| compound | space group | system | method | result |
|---|---|---|---|---|
| Ba<sub>2</sub>CuUO<sub>6</sub> | #2 | at 300 K | ML-r2SCAN+U | lattice thermal conductivity κ<sub>l</sub> in the absence of isotopic disorder 2.2 W m-1 K-1 |
| C<sub>10</sub>H<sub>10</sub>N<sub>4</sub>S | #2 | temperature: 300 | ML-r2SCAN+rVV10 | mean κ<sub>lat</sub> at 300 K with no phonon–isotope scattering (r2SCAN phonon BTE) 1.6 W m-1 K-1 |
| CuMnScSe<sub>3</sub> | #2 | at 300 K | ML-r2SCAN+rVV10 | lattice thermal conductivity κ<sub>l</sub> in the absence of isotopic disorder 1.8 W m-1 K-1 |
| CaZnO<sub>2</sub> | #26 | - | ML-DFT-r2SCAN | mean κ<sub>lat</sub> at 300 K with no phonon–isotope scattering (r2SCAN phonon BTE) 10 W m-1 K-1 |
| Ag<sub>6</sub>SiO<sub>4</sub>(SeO<sub>4</sub>) | #141 | at 300 K | ML-DFT-r2SCAN | lattice thermal conductivity κ<sub>l</sub> in the absence of isotopic disorder 1.2 W m-1 K-1 |
| ErScSeS2 | P21 | at 300 K | ML-DFT-r2SCAN | lattice thermal conductivity κ<sub>l</sub> in the absence of isotopic disorder 2.6 W m-1 K-1 |
| Ca<sub>3</sub>P<sub>2</sub> | #194 | temperature: 300 | ML-DFT-r2SCAN | mean κ<sub>lat</sub> at 300 K with no phonon–isotope scattering (r2SCAN phonon BTE) 2.7 W m-1 K-1 |
| Ca<sub>3</sub>C<sub>3</sub>Se | #1 | at 300 K | ML-DFT-r2SCAN | lattice thermal conductivity κ<sub>l</sub> in the absence of isotopic disorder 2.6 W m-1 K-1 |